Q: What does ML-r²SCAN, quasi-harmonic to first order give for Ga2Ni (#71)?
A: The mean linear thermal expansion at 300 K by r2SCAN is 15.1 10⁻⁶/K.

Task: estimate the ML-r2SCAN meta-GGA result for ScNi4Ge (F-43m).
Answer: mean linear thermal expansion at 300 K 13.9 ppm/K

Q: What does ML-r2SCAN meta-GGA give for Cr (P6/mmm)?
A: The mean linear thermal expansion at 300 K is 10.2 ppm/K.

Q: What does ML-r²SCAN+rVV10, quasi-harmonic to first order give for O7P2Ru (#2)?
A: The mean linear thermal expansion at 300 K by r2SCAN is 5.6 10⁻⁶/K.

Task: estimate the ML-r²SCAN, quasi-harmonic to first order result for SbSe3Y (#36).
Answer: mean linear thermal expansion at 300 K by r2SCAN 12.2 10⁻⁶/K

Task: estimate the ML-r²SCAN, quasi-harmonic to first order result for Ni3Ge (Pm-3m).
Answer: mean linear thermal expansion at 300 K by r2SCAN 12.2 10⁻⁶/K

Task: estimate the ML-r²SCAN, quasi-harmonic to first order result for Be2La14N30Sn7Zn8 (#165).
Answer: mean linear thermal expansion at 300 K by r2SCAN 9.4 10⁻⁶/K

Q: What does ML-r²SCAN, quasi-harmonic to first order give for AlCu2V (#225)?
A: The mean linear thermal expansion at 300 K by r2SCAN is 12.6 10⁻⁶/K.

Task: estimate the ML-r2SCAN meta-GGA result for TaFe3 (P-6m2).
Answer: mean linear thermal expansion at 300 K 8.9 ppm/K

Task: estimate the ML-r2SCAN meta-GGA result for B2BaGeO6 (#148).
Answer: mean linear thermal expansion at 300 K 6.2 ppm/K

Task: estimate the ML-r2SCAN meta-GGA result for Ta3Cr6Si2C3N4 (Pm).
Answer: mean linear thermal expansion at 300 K 6.4 ppm/K

Q: What does ML-r²SCAN, quasi-harmonic to first order give for CaMgPO3N (Pnma)?
A: The mean linear thermal expansion at 300 K by r2SCAN is 10.7 10⁻⁶/K.

Q: What does ML-r²SCAN, quasi-harmonic to first order give for Fe2V2Zn11Zr (#217)?
A: The mean linear thermal expansion at 300 K by r2SCAN is 15.2 10⁻⁶/K.

Task: estimate the ML-r2SCAN meta-GGA result for N3V4 (#139).
Answer: mean linear thermal expansion at 300 K 6.6 ppm/K

Q: What does ML-r²SCAN, quasi-harmonic to first order give for CrPtSnV (#216)?
A: The mean linear thermal expansion at 300 K by r2SCAN is 12.8 10⁻⁶/K.

Q: What does ML-r²SCAN, quasi-harmonic to first order give for FeTbAl (P4/nmm)?
A: The mean linear thermal expansion at 300 K by r2SCAN is 11.0 10⁻⁶/K.

Task: estimate the ML-r²SCAN, quasi-harmonic to first order result for AuFe3 (#225).
Answer: mean linear thermal expansion at 300 K by r2SCAN 13.6 10⁻⁶/K

Q: What does ML-r²SCAN, quasi-harmonic to first order give for BaO6TiV2 (#36)?
A: The mean linear thermal expansion at 300 K by r2SCAN is 7.4 10⁻⁶/K.

Q: What does ML-r²SCAN, quasi-harmonic to first order give for AgSiTa (#62)?
A: The mean linear thermal expansion at 300 K by r2SCAN is 9.9 10⁻⁶/K.

Q: What does ML-r²SCAN, quasi-harmonic to first order give for Rh3Sn (#194)?
A: The mean linear thermal expansion at 300 K by r2SCAN is 10.7 10⁻⁶/K.

Task: estimate the ML-r²SCAN, quasi-harmonic to first order result for TiVB3 (Pmma).
Answer: mean linear thermal expansion at 300 K by r2SCAN 5.2 10⁻⁶/K

Task: estimate the ML-r²SCAN+rVV10 result for LaNi5P3 (#63).
Answer: mean linear thermal expansion at 300 K 10.6 ppm/K

Q: What does ML-r²SCAN, quasi-harmonic to first order give for Ca2Cu3F12Mg (#36)?
A: The mean linear thermal expansion at 300 K by r2SCAN is 16.4 10⁻⁶/K.

Q: What does ML-r²SCAN, quasi-harmonic to first order give for HfB2 (P6/mmm)?
A: The mean linear thermal expansion at 300 K by r2SCAN is 5.0 10⁻⁶/K.

Task: estimate the ML-r²SCAN, quasi-harmonic to first order result for ErGe2Ir (#71).
Answer: mean linear thermal expansion at 300 K by r2SCAN 8.7 10⁻⁶/K

Q: What does ML-r²SCAN, quasi-harmonic to first order give for Co2Ga3La3O12 (#230)?
A: The mean linear thermal expansion at 300 K by r2SCAN is 6.9 10⁻⁶/K.

Q: What does ML-r2SCAN meta-GGA give for ordered Ga0.125Al0.875N (#8)?
A: The mean linear thermal expansion at 300 K is 3.1 ppm/K.

Task: estimate the ML-r²SCAN+rVV10, quasi-harmonic to first order result for Li2SbSe3 (P-1).
Answer: mean linear thermal expansion at 300 K by r2SCAN 26.7 10⁻⁶/K

Task: estimate the ML-r²SCAN, quasi-harmonic to first order result for AsN3Ti4 (#194).
Answer: mean linear thermal expansion at 300 K by r2SCAN 7.9 10⁻⁶/K

Q: What does ML-r²SCAN, quasi-harmonic to first order give for LaPt2Si2 (P21/c)?
A: The mean linear thermal expansion at 300 K by r2SCAN is 8.9 10⁻⁶/K.

Q: What does ML-r2SCAN meta-GGA give for As3Pb6Sn2SrZr5 (#11)?
A: The mean linear thermal expansion at 300 K is 13.0 ppm/K.

Q: What does ML-r2SCAN meta-GGA give for ordered Sb0.4As0.6Pd3 (#5)?
A: The mean linear thermal expansion at 300 K is 13.6 ppm/K.